About these data: all values are estimated by a machine-learned model of the named method and are neither calculated nor measured. Some random noise has been added.

The surrogate r²SCAN+rVV10 result for the interfacial work of separation (both surfaces relaxed, impurity retained by the one that binds it more strongly) of an overlayer of Zn(0001) on CrB-structured TaB(111) with chlorine at an areal density of 11.1 nm^-2 at the buried interface (remark: this method has passed no lab check, and failed one on pairs that react) is about 0.5 J m⁻².
Within the surrogate r2SCAN approximation, the relaxed film-substrate work of separation for Ni(111)/Hf-terminated orthorhombic perovskite-structured SrHfO₃(010) with 1.2e15 hydrogen atoms per square centimetre between film and substrate (remark: not checked against measurements) takes the value 0.4 J m⁻².
Using surrogate r²SCAN+rVV10, we find that the work of separation for Al(111) deposited over chromium impurities at 5.2e14 cm⁻² on Nb-terminated aluminium diboride-structured NbB₂(0001) (remark: this method has passed no lab check, and failed one on pairs that react) is about 4.0 J m⁻².
With surrogate r2SCAN, the relaxed separation energy per unit area for a layer of Na(110) on a substrate of ZrO₂(111) (baddeleyite type) with fluorine at 12.1 atoms per nm² sandwiched between them (remark: not checked against measurements) is about 1.05 J m⁻².
Within the surrogate r2SCAN approximation, the relaxed interfacial work of separation for Ru(0001) on Fe2P-structured Pd₂Si(112̄1) with 0.62 ML of silicon trapped beneath the film (remark: not checked against measurements) takes the value about 2.6 J m⁻².
The entry for Si-terminated 312 MAX-structured Ti₃SiC₂(0001) covered first with hydrogen at a coverage of 1/4 ML and then with NiAl(110) (remark: this method has passed no lab check, and failed one on pairs that react) records the surrogate r²SCAN+rVV10 work of separation as 2.2 J m⁻².
For the Au(111)/rutile-structured RuO₂(110) junction incorporating 9.4 atoms/nm² of manganese (remark: not checked against measurements), the relaxed work of separation expected from surrogate r2SCAN is about 1.6 J m⁻².
Next is the Mo(110)/C-terminated ζ-Fe2N-structured W₂C(110) stack with aluminum at a coverage of 0.50 ML between the layers (remark: not checked against measurements), where surrogate r2SCAN puts the relaxed film-substrate work of separation at 3.4 J m⁻².
The surrogate r²SCAN+rVV10 data give the interfacial work of separation (both surfaces relaxed, impurity retained by the one that binds it more strongly) for the TiN(001)/C-terminated ζ-Fe2N-structured W₂C(110) interface after the addition of 3.8 atoms/nm² of boron (remark: this method has passed no lab check, and failed one on pairs that react) as 2.21 J m⁻².
Next is Ru(0001) deposited over 12.4 atoms/nm² of sulfur on X1 oxyorthosilicate-structured La₂SiO₅(1̄01) (remark: not checked against measurements), where surrogate r2SCAN puts the film-substrate work of separation (including relaxation, with the impurity remaining on the surface where it is more stable) at 0.13 J m⁻².
For Ba(110)/rock salt-structured TiN(110) with 2.0 atoms/nm² of hydrogen between film and substrate (remark: not checked against measurements), surrogate r2SCAN gives the work of separation after relaxation as 2.03 J m⁻².
According to surrogate r²SCAN+rVV10, the separation energy per unit area (after relaxation, impurity kept on the side that minimizes the energy) for the Mo(110)/A-type sesquioxide-structured La₂O₃(0001) junction incorporating nitrogen at 1/4 monolayer coverage (remark: this method failed a lab check: a work of adhesion's change between two substrates) equals 1.48 J m⁻².
In the case of an interface holding a sheet density of 8.6e14 boron atoms per cm² between Na(110) and TaN-terminated TaN(0001) (ε-TaN type) (remark: this method has passed no lab check, and failed one on pairs that react), the work of adhesion (energy per area to part the interface into relaxed surfaces, leaving the impurity where the energy is lower) from surrogate r²SCAN+rVV10 is 1.2 J m⁻².
We consider Na(110) deposited over 4.5 hydrogen atoms per square nanometre on N-terminated TaN(0001) (tungsten carbide type) (remark: not checked against measurements), for which the surrogate r2SCAN impurity-modified work of separation is 1.5 J m⁻².
Turning to Cu(111) on rock salt-structured TiN(110) with 6.3e14 atoms/cm² of phosphorus where the two meet (remark: this method has passed no lab check, and failed one on pairs that react), the surrogate r²SCAN+rVV10 relaxed work of separation amounts to 2.6 J m⁻².
For an overlayer of Ni(111) on ZrO₂(001) (baddeleyite type) with fluorine at 13.7 atoms per nm² at the buried interface (remark: not checked against measurements), the relaxed film-substrate work of separation at the surrogate r2SCAN level of theory is 1.5 J m⁻².
